compound	symmetry	system	functional	lattice thermal conductivity κ_pure of isotopically pure material [W/(m·K)]
LiGeON	P1	at 300 K	ML-r²SCAN	28.8